Ga2BeSc2MgO8 (#8), Ga–Mg antisite pair, charge: 0 / ML-r2SCAN / E_f (close antisite pair): -0.24 eV
Hf2GeSi (#11), Ge–Si antisite pair, charge: 0 / ML-r2SCAN / E_f (close antisite pair): 0.11 eV
LaMn2Li2 (I4/mmm), Li and Mn on each other's sites, charge: 0 / ML-r2SCAN / E_f (close antisite pair): 0.11 eV
Al5Mg4Sr (#123), Mg–Sr antisite pair, charge: 0 / ML-r2SCAN / E_f (close antisite pair): 0.79 eV
Ge7PdSi8 (#2), Ge–Pd antisite pair, charge: 0 / ML-r2SCAN / E_f (close antisite pair): 0.94 eV
Pd5Ge4 (#87), Ge–Pd antisite pair, charge: 0 / ML-r2SCAN / E_f (close antisite pair): 1.35 eV
MgZn3Te4 (P-4m2), Zn and Mg on each other's sites, charge: 0 / ML-r²SCAN+rVV10 / E_f (close antisite pair): -0.09 eV
IrCu3 (Pm-3m), Cu and Ir on each other's sites, charge: 0 / ML-r2SCAN / E_f (close antisite pair): -0.16 eV
YV12Ge6C5 (Pmmm), V and Ge on each other's sites, charge: 0 / ML-r2SCAN / E_f (close antisite pair): 2.71 eV
Sc3CoC4 (Immm), Co and Sc on each other's sites, charge: 0 / ML-r2SCAN / E_f (close antisite pair): 3.83 eV
Cd4NaAs3 (#166), Na–As antisite pair, charge: 0 / ML-r2SCAN / E_f (close antisite pair): 1.93 eV
HfZnN2 (#15), Zn–Hf antisite pair, charge: 0 / ML-r2SCAN / E_f (close antisite pair): 1.87 eV
TaNa7O6 (#146), Na–Ta antisite pair, charge: 0 / ML-r2SCAN / E_f (close antisite pair): 2.50 eV
Ga3AgY2 (#194), Ga–Ag antisite pair, charge: 0 / ML-r2SCAN / E_f (close antisite pair): 0.35 eV
In4CoCa (#51), Co–In antisite pair, charge: 0 / ML-r2SCAN / E_f (close antisite pair): 1.56 eV
Au2RhSr5 (#15), Au–Rh antisite pair, charge: 0 / ML-r2SCAN / E_f (close antisite pair): 0.09 eV